Estimated by a model fitted to DFT

crystal; method; remark; work of separation per unit area [J/m²]
SrF2(111) with a Zr5Si3(0001) overlayer; ML-r²SCAN+rVV10; this method failed a lab check: work of separation; 0.9
NbRh3(100) with a Ta2Se(001) overlayer; ML-r²SCAN+rVV10; -; 1.7